# Estimates from a network trained on simulations for real and hypothetical materials (not calculations)

Task: estimate the ML-r2SCAN result for a V_O^0 center in Sr2ScRuO6 (space group P21/c) (oxygen chemical potential at its upper limit).
Answer: formation energy 4.04 eV

Task: estimate the ML-r2SCAN+rVV10 with HSE06 band edges result for a cubic MgS (100)/cubic YN (100) heterostructure.
Answer: valence offset (film less substrate) -1.17 eV

Q: What does ML-r2SCAN+rVV10 give for the (100) surface of AgSe2 (space group P-421m)?
A: The work function is 5.24 eV.

Task: estimate the ML-r2SCAN+rVV10 result for a-Al–N (83 at.% Al and 17 at.% N, ρ = 2.479 g/cm³) (remark: a learned potential made the glass).
Answer: formation energy -0.22 eV/atom

Q: What does ML-r2SCAN+rVV10 with HSE06 band edges give for monolayer MoS2 supported on Cu (100) (remark: this method failed a lab check)?
A: The electron barrier is 0.57 eV.

Q: What does ML-r2SCAN+rVV10 give for Pt2Si (101) covered by Pb (111) (remark: this method failed a lab check)?
A: The work of separation is 1.72 J/m².

Q: What does ML-r2SCAN give for a V_Sr^0 center in SrGeIn4 (space group Cmcm) (strontium chemical potential at its upper limit)?
A: The formation energy is 2.34 eV.

Task: estimate the ML-r2SCAN result for Mg3P2O8(110) (space group Pmc21).
Answer: surface energy 0.81 J/m²